Surrogate-model predictions for possibly hypothetical materials (not calculations).

With ML-DFT (r2SCAN), we obtain for TaCuNiPt2W (P-4m2) a reflectance (450 nm) of 56 %.
Calculations on In2 Mg1 Sr8 (C2/m) with ML-DFT (r2SCAN) yield a resistivity times mean free path along worst axis of 79 ×10⁻¹⁶ Ω m².